Neither calculated nor measured, every value below is a machine-learned model's estimate of what the named method would find. Some random noise has been added.

For Nb(110) on ζ-Fe2N-structured Mo₂C(111) with 10.2 atoms/nm² of H between them (remark: not checked against measurements), we find the estimated r2SCAN relaxed work of adhesion to be 2.6 J m-2.
For the binding energy E_b for neutral pair from neutral constituents (positive means attraction) of a C–Ni defect pair (CN–NiB) in BN (#216), estimated HSE06 yields 2.1 eV.
The estimated HSE06 data give the binding energy (positive if they attract) (between neutral defects) for Zr(Mg)–Pd(i) in MgO (magnesium oxide) as 2.68 eV.
The estimated r2SCAN value of the interfacial segregation energy for Y₅Sn₃ on Si(100) with an extra Cl atom between lattice sites at the interface (remark: an idealized interface) is about -4.0 eV.
